Formula; Symmetry; Method; Remark; Result
NbC on Ge(001); -; ML-r²SCAN with HSE06 band edges; this method failed a lab check; hole barrier 0.10 eV
hexagonal Ni2Sc5; P63/mmc, #194; ML-DFT-r2SCAN; -; mean phonon frequency 161 cm-1
monoclinic Ca6In5Sb; P2/m, #10; ML-DFT-r2SCAN; -; bulk over shear modulus 1.91
tetragonal Au3SnSr; P4/nmm, #129; ML-DFT-r2SCAN; -; absorption of a small sphere in water (700 to 1350 nm) 5.43 μm²/μm³